Machine-learning estimates, not calculations

Task: estimate the estimated HSE06 result for As on Si's site next to Mg on Si's site in 4H-SiC in P63mc (remark: shallow levels aren't counted).
Answer: +1/0 level below the conduction band minimum 2.83 eV

Q: What does ML-r2SCAN give for interstitial Ag diffusion in HfO2 in P21/c (monoclinic, charge 0)?
A: The activation energy for migration is 2.05 eV.